CaGaZnSi2 (space group I-4m2, tetragonal) was studied in ML-r²SCAN, where its unscreened plasma energy of the conduction electrons equals 5.45 eV.

Within ML-r²SCAN, La4Ta7Zn4Cr (space group P4mm, tetragonal) is found to have an unscreened plasma energy of the conduction electrons of 3.30 eV.

Within ML-r2SCAN+rVV10, Nd2BN (space group C2/m, monoclinic) is found to have an unscreened plasma energy of the conduction electrons of 2.72 eV.

Within ML-r²SCAN, Hf2Si3Sn10Pd2 (space group I422, tetragonal) is found to have an unscreened plasma energy of the conduction electrons of 3.36 eV.

ordered W3Sn0.5Ge0.5 (space group P-6m2, hexagonal) was studied in ML-r²SCAN, where its unscreened plasma energy of the conduction electrons equals 4.64 eV.

NaRe2Ni2AgF7 (space group I-42d, tetragonal) was studied in ML-r²SCAN, where its unscreened plasma energy of the conduction electrons equals 1.46 eV.

Within ML-r²SCAN, LaZn3 (space group Fm-3m, cubic) is found to have an unscreened plasma energy of the conduction electrons of 5.82 eV.

Ni2CuIn8 (space group P4/mmm) was studied in ML-r²SCAN, where its unscreened plasma energy of the conduction electrons equals 6.22 eV.

Hf3NbZn10Cu2 (space group Pnnm, orthorhombic) was studied in ML-r²SCAN, where its unscreened plasma energy of the conduction electrons equals 3.08 eV.

Within ML-r²SCAN, Ti4Mn2O (space group Fd-3m) is found to have an unscreened plasma energy of the conduction electrons of 1.82 eV.

In2LaY3 (space group P4/mmm, tetragonal) was studied in ML-r²SCAN, where its unscreened plasma energy of the conduction electrons equals 3.03 eV.

Ti2B8Sb (space group C2/m, monoclinic) was studied in ML-r²SCAN, where its unscreened plasma energy of the conduction electrons equals 3.09 eV.

Within ML-r²SCAN, Si2FeRu (space group P4/mmm, tetragonal) is found to have an unscreened plasma energy of the conduction electrons of 4.20 eV.

LaYMn2 (space group Amm2, orthorhombic) was studied in ML-r²SCAN, where its unscreened plasma energy of the conduction electrons equals 1.76 eV.

Within ML-r²SCAN, LaPt2Ag2 (space group I4/mmm) is found to have an unscreened plasma energy of the conduction electrons of 4.45 eV.

NiRh2Te4 (space group Fd-3m, cubic) was studied in ML-r²SCAN, where its unscreened plasma energy of the conduction electrons equals 2.34 eV.

Within ML-r²SCAN, Mg2AsAl2 (space group Amm2, orthorhombic) is found to have an unscreened plasma energy of the conduction electrons of 5.63 eV.

Within ML-r²SCAN, Pt4CuSi (space group I422, tetragonal) is found to have an unscreened plasma energy of the conduction electrons of 5.81 eV.

Within ML-r2SCAN+rVV10, LiSnTeS4 (space group Imma) is found to have an unscreened plasma energy of the conduction electrons of 2.38 eV.

HfZrFeAu (space group F-43m, cubic) was studied in ML-r²SCAN, where its unscreened plasma energy of the conduction electrons equals 4.25 eV.

Within ML-r2SCAN+rVV10, LiAg5Br8 (space group I-4) is found to have an unscreened plasma energy of the conduction electrons of 1.54 eV.

Within ML-r²SCAN, LaY2MgAu4 (space group R-3m, rhombohedral) is found to have an unscreened plasma energy of the conduction electrons of 3.41 eV.

Within ML-r²SCAN, NbWFePt (space group Pmmm, orthorhombic) is found to have an unscreened plasma energy of the conduction electrons of 5.03 eV.

Within ML-r²SCAN, Pt2Au8Sn (space group C2/m) is found to have an unscreened plasma energy of the conduction electrons of 5.82 eV.

Ti3Mn3ZnPt (space group P-1, triclinic) was studied in ML-r²SCAN, where its unscreened plasma energy of the conduction electrons equals 2.30 eV.

Within ML-r²SCAN, CaIrB4 (space group P6/mmm) is found to have an unscreened plasma energy of the conduction electrons of 4.01 eV.

Within ML-r²SCAN, Li4Ti3Rh5 (space group Pbcn) is found to have an unscreened plasma energy of the conduction electrons of 3.21 eV.

WRu3In2 (space group P4/mmm, tetragonal) was studied in ML-r²SCAN, where its unscreened plasma energy of the conduction electrons equals 4.19 eV.

Ba4TaCoSi23W (space group R-3, rhombohedral) was studied in ML-r²SCAN, where its unscreened plasma energy of the conduction electrons equals 1.82 eV.

Within ML-r²SCAN, Hf5Nb4Pd (space group P4/mmm, tetragonal) is found to have an unscreened plasma energy of the conduction electrons of 5.00 eV.

Sr8Hf2Mg (space group C2/m, monoclinic) was studied in ML-r²SCAN, where its unscreened plasma energy of the conduction electrons equals 1.61 eV.

Ca2AgNiP2 (space group Pmmm, orthorhombic) was studied in ML-r²SCAN, where its unscreened plasma energy of the conduction electrons equals 3.21 eV.